# A fitted model's guesses for real and hypothetical materials

At the ML-r2SCAN+U level, In2MgPdO6 (space group P21/c) shows a predicted band-gap energy of 2.0 eV.

At the ML-DFT-r2SCAN level, Sc2Ga2FeB12Pt (space group R3m) (remark: without LO-TO splitting) shows a highest optical phonon frequency at Γ of 985 cm^-1.

According to ML-DFT-r2SCAN, amorphous W58B42 oxynitride with 42% N (remark: a learned potential made the glass) has a static dielectric constant of 12.

At the ML-DFT-r2SCAN level, N4 Nb1 Sc2 Zr1 (space group No. 10) shows an E_form of -1.9 eV/atom.

At the ML-DFT-HSE06 level, Ba1 Ca1 F7 Ga1(1 1 1) surface (space group No. 13) (from the bulk band edges) shows an ionization energy of 9.9 eV.

According to ML-HSE06 + spin-orbit coupling, In0.1875Al0.8125Sb/InP on InAs(110) (remark: this method failed a lab check) has a ΔE_c (InP relative to In₀.₁₈₇₅Al₀.₈₁₂₅Sb) of -1.0 eV.

According to ML-r2SCAN+rVV10, Mg1 Na2 Se4 U1 (space group No. 10) has a m_e* of 4 mₑ.

According to ML-r2SCAN+rVV10 with HSE06 band edges, the Y₃Al₅O₁₂(110) (Ia3̄d)/GeTe(112̄0) (R3m) heterointerface has a ΔE_v (Y₃Al₅O₁₂ relative to GeTe) of -3.8 eV.

According to ML-r2SCAN+rVV10 with HSE06 band edges, I4/mcm CoSn2(110) on Pbca HfO2(010) (remark: this method failed a lab check) has an n-type SBH of 1.7 eV.

At the ML-r2SCANh level, Hf6 Mo2 O18 W1 (space group No. 52) shows an E_form of -3.2 eV/atom.

At the ML-r2SCAN on a learned potential's paths level, Cu migration by the vacancy mechanism in Cu4MgZnSn2S8 (space group P-42m) (charge: 1, path: the easiest) shows a migration energy barrier of 1.0 eV.

According to ML-r2SCAN+rVV10 with HSE06 band edges, the interface between K(110) and rock salt-structured SrO(001) has an n-type SBH of 1.5 eV.

According to ML-r2SCAN+rVV10, As6 K3 P1 (space group No. 76) has an average linear thermal expansion coefficient at room temperature of 26 ppm/°C.

At the ML-DFT-r2SCAN level, Fe1 Ni3 (space group No. 221) (remark: without LO-TO splitting) shows a highest optical phonon frequency at Γ of 285 cm^-1.

At the ML model of a dielectric-dependent hybrid + spin-orbit coupling level, a β-Al₀.₅Ga₁.₅O₃/β-Al₁.₂₅In₀.₅Ga₀.₂₅O₃ heterostructure on β-Al₀.₇₅Ga₁.₂₅O₃(2̄01) (remark: this method failed a lab check) shows a ΔE_c (β-Al₁.₂₅In₀.₅Ga₀.₂₅O₃ relative to β-Al₀.₅Ga₁.₅O₃) of 0.2 eV.

According to ML-DFT-r2SCAN, Ca1 Ni5 (space group No. 63) has a K_0 of 131 GPa.

At the ML model of a learned potential level, amorphous Al92Sc8 oxide shows a density (d) of 3.0 g/cm3.

According to ML-r2SCAN+rVV10, Ca2 Rh1 Sb2(0 0 1) surface (space group No. 12) has a workfunction of 3.4 eV.

According to an ML model of a learned potential, Ge₁₅Si₁₉S₆₆ glass (at.%) has a density (d) of 1.9 g/cm3.

At the ML-DFT-r2SCAN level, amorphous Co90B3Ta7 (remark: a learned potential made the glass) shows a mass per unit volume of 9.8 g/cm3.

At the ML-DFT-r2SCAN level, v(Sr)⁰ in Ge12 Sr5 (space group No. 194) (Sr-rich regime) shows a defect formation energy of 2.5 eV.

At the ML-r2SCAN+rVV10 level, Ga4 Hg3 In2 S12 (space group No. 62) shows a m_e* of 0.22 mₑ.

At the ML-r2SCAN+rVV10 with HSE06 band edges level, Au(110) (Fm3̄m)/Mg₃Sb₂(0001) (P3̄m1) (remark: this method failed a lab check) shows an n-type SBH of 0.3 eV.

At the ML-r2SCAN with HSE06 band edges level, O vacancy in CuCaVO4 (space group Cmcm) (in the growth that favours it most) (remark: further charges may be stable) shows a formation energy with the Fermi level at midgap of 3.2 eV.